Learned estimates of DFT results:

ScSb5 in I41/a; ML-DFT-r2SCAN; interband ε2 (1.5 eV) 39